Approximate values from a learned model for known or invented materials (not calculations)

In0.9375Al0.0625As0.9375Sb0.0625/InSb, coherently strained to (001)-oriented GaSb / ML-HSE06 + SOC (remark: this method failed a lab check) / band offset VBM(first layer) − VBM(second layer) -0.85 eV
InAs/In0.0625Al0.3125Ga0.625As0.875P0.125, coherently strained to (110)-oriented Ge / ML-HSE06 + SOC (remark: this method failed a lab check) / band offset VBM(first layer) − VBM(second layer) 0.62 eV
Zn0.4375Cd0.5625Se/ZnSe0.4375Te0.5625 on ZnS0.3125Te0.6875(001) / ML-HSE06 + SOC (remark: this method failed a lab check) / band offset VBM(first layer) − VBM(second layer) -0.60 eV
In0.375Ga0.625P/Al0.5Ga0.5As0.6875Sb0.3125, coherently strained to (110)-oriented GaAs / ML-HSE06 + SOC (remark: this method failed a lab check) / band offset VBM(first layer) − VBM(second layer) -0.73 eV
AlAs/Si0.09375Ge0.90625, coherently strained to (110)-oriented Ge / ML-HSE06 + SOC (remark: this method failed a lab check) / band offset VBM(first layer) − VBM(second layer) -1.21 eV
InP/In0.625Al0.375As, coherently strained to (001)-oriented InAs0.125P0.875 / ML-HSE06 + SOC (remark: this method failed a lab check) / band offset VBM(first layer) − VBM(second layer) -0.26 eV
In0.0625Al0.9375As0.4375Sb0.5625/CdS, coherently strained to (001)-oriented GaAs / ML-HSE06 + SOC (remark: this method failed a lab check) / band offset VBM(first layer) − VBM(second layer) 1.77 eV
In0.5Ga0.5As/Hg0.4375Cd0.4375Mg0.125S0.6875Se0.3125, coherently strained to (001)-oriented InP / ML-HSE06 + SOC (remark: this method failed a lab check) / band offset VBM(first layer) − VBM(second layer) 0.84 eV